{"formula": "Ba6Pd2P", "sg": "Pnnm", "xc": "ML-r2SCAN", "interband ε2 (1.25 eV)": 11.5}
{"formula": "Sr2Rh4AuSb3", "sg": "P-4m2", "xc": "ML-r2SCAN", "Debye temperature [K]": 212}
{"formula": "K(PF6)2", "sg": "P-1", "xc": "ML-r²SCAN+rVV10", "Debye temperature of the mean phonon frequency [K]": 738}
{"formula": "Sr2EuRuO6", "sg": "P21/c", "case": "neutral O vacancy", "xc": "ML-r2SCAN", "change of the net moment by a vacancy [μB]": 2.043}
{"formula": "Zn3SiPN6", "sg": "Pna21", "case": "at 300 K", "xc": "ML-r2SCAN", "isochoric heat capacity [MJ/(m³ K)]": 2.51}
{"formula": "CaY2Zr2", "sg": "P4/mbm", "xc": "ML-r2SCAN", "elastic constant (C13) [GPa]": 30}
{"formula": "Sr2In2NiB3", "sg": "Cmmm", "xc": "ML-r2SCAN", "reflectance (650 nm) [%]": 54.4}
{"formula": "NaLaSi2O6", "sg": "Pmn2_1", "xc": "ML-HSE06", "net moment [μB/atom]": 0.000}
{"formula": "GeBiSe", "sg": "Pnna", "case": "neutral missing Se atom, at the Se-rich extreme", "xc": "ML-r²SCAN+rVV10", "change of net moment [μB]": 0.00}
{"formula": "SbTlS2", "sg": "R3m", "xc": "ML-r2SCAN", "strongest infrared line's intensity [km/mol]": 1916}
{"formula": "Cd2ScSbO6", "sg": "R3", "case": "at 300 K", "xc": "ML-r2SCAN", "median speed (heat carriers) [km/s]": 3.02}
{"formula": "Mg4RuIn3", "sg": "P4/mmm", "xc": "ML-r2SCAN", "plasmonic quality −ε1/ε2 at 633 nm": 0.91}